Properties predicted by machine learning for known or invented materials (not first-principles results).

Compound, Symmetry, Case, Theory, Remark, Result
V, Im-3m, dilute Mn solute, ML-r2SCAN meta-GGA, -, solution energy E_sol (elemental solute reference) -0.34 eV
Mg-Rh-Pd compound Mg4RhPd, P4/nbm, -, ML-r2SCAN meta-GGA, -, modulus of rigidity 35.0 GPa
yttrium cobalt sulfide (Y6CoS5), C2/m, -, ML-HSE06 hybrid DFT, -, predicted E_gap 0.00 eV
a-SiO2/a-HfO2 (oxide layer: 75% Nb + 25% B), -, -, ML-r2SCAN meta-GGA, a learned potential made the glass; this method failed a lab check; the HfO2 is largely crystalline, V_t shift -0.222 V
"AlNi in contact with amorphous Al2O3, with 4.5 interfacial O atoms per nm²", -, -, ML-r2SCAN meta-GGA, a learned potential made the glass; this method failed a lab check, EWF 4.31 eV
CuGe3S8F48, C2/m, -, ML-r2SCAN+rVV10, -, formation enthalpy -1.98 eV/atom
"CdS1−xSex (x = 0.5)/CdxMg1−xSe (x = 0.3125) interface, strained to GaSb (001)", -, -, ML-HSE06 + SOC, this method failed a lab check, conduction band offset of Cd0.3125Mg0.6875Se with respect to CdS0.5Se0.5 0.75 eV
Fr4Tm3LuTe6S2, P-1, -, ML-r2SCAN+rVV10, -, compression modulus 31.4 GPa
C5H9LiO2, P21/c, -, ML-r2SCAN+rVV10, -, hole mass 11.5 m_0
La2Ag2O2TeSe, P4mm, -, ML-r2SCAN meta-GGA, -, ε_∞ 7.18
arsenopyrite-type RhSb2, -, "Ge_Sb center, at the defect's most favorable μ limit", ML-r2SCAN with HSE06 band edges, further charges may be stable, formation energy (E_F = E_g/2) 0.30 eV
thorium protactinium carbide (Th3PaC4), P4/mmm, "migration of the Th vacancy, path: the easiest", ML-r2SCAN on a learned potential's paths, -, diffusion energy barrier 1.64 eV
TiZn2/AlN(10-10) contact, -, -, ML-r2SCAN meta-GGA, -, interface energy 1.73 J/m^2
non-crystalline (Ge0.51Zr0.23Hf0.2Si0.06)O2, -, -, ML-r2SCAN meta-GGA, a learned potential made the glass, zero-frequency dielectric constant 11.4
francium silver fluoride (Fr2Ag2F5), Imma, -, ML-HSE06 hybrid DFT, -, predicted E_gap 0.00 eV
In0.1875Al0.75Ga0.0625Sb/InAs0.5P0.5 on GaSb(001), -, -, ML-HSE06 + SOC, this method failed a lab check, conduction band offset of InAs0.5P0.5 with respect to In0.1875Al0.75Ga0.0625Sb -1.16 eV